Values estimated by a neural network for materials that may not exist (not first-principles results).

When Mg3Si3NiPd2Ru3 (I2_12_12_1, #24) is calculated with ML-r2SCAN, the sunlight absorbed by an opaque piece is 45 %.

We ran ML-r2SCAN on Sr3Y2MgSi6Pd3 (P63/mmc) and found that its sunlight absorbed by an opaque piece is 51 %.

We ran ML-r2SCAN on MoCo3Ga2 (P4/mmm, #123) and found that its sunlight absorbed by an opaque piece is 43 %.

We ran ML-r2SCAN on Ca2YZn9 (R-3m) and found that its sunlight absorbed by an opaque piece is 29 %.

When AlAg7Pd12Pt4 (I222) is calculated with ML-r2SCAN, the sunlight absorbed by an opaque piece is 32 %.

When CaPd2In2 (Pmmn) is calculated with ML-r2SCAN, the sunlight absorbed by an opaque piece is 30 %.

When LaIr4Ga (P6/mmm) is calculated with ML-r2SCAN, the sunlight absorbed by an opaque piece is 36 %.

We ran ML-r2SCAN on Ba2Y2Ga3 (C2/m, #12) and found that its sunlight absorbed by an opaque piece is 47 %.

When Sr3La2In4Bi6Rh15 (C2/m, #12) is calculated with ML-r2SCAN, the sunlight absorbed by an opaque piece is 44 %.

We ran ML-r²SCAN+rVV10 on Hf6Ag2AsSe14 (Amm2, #38) and found that its sunlight absorbed by an opaque piece is 66 %.

We ran ML-r2SCAN on HfRhPdAg (F-43m) and found that its sunlight absorbed by an opaque piece is 43 %.

We ran ML-r2SCAN on La3Rh8Au (R-3m, #166) and found that its sunlight absorbed by an opaque piece is 36 %.